Estimates, from a fitted model

# ML-estimated thermal conductivity κ [W/(m K)]; ML-estimated bulk modulus [GPa]; ML-estimated Young's modulus [GPa]; ML-estimated nanoindentation hardness [GPa]; ML-estimated Debye temperature Θ_D [K]
GeO is 6.4 39.6 74 3.52 380
Ba2S (Pn-3m) is 7.2 20.4 22.3 0.87 146
Al0.51In0.49P is 19.2 79 103 6.3 385
As2BK3 is 1.60 16.5 19.7 1.32 181
Nd2SrTe4 is 1.14 41.0 52 1.86 183
SrHo2S4 is 1.97 69 87 3.17 285
Ce0.87Nd0.13O1.925 is 7.4 194 211 8.8 445
K2PdS2 is 2.21 39.5 48.7 1.72 258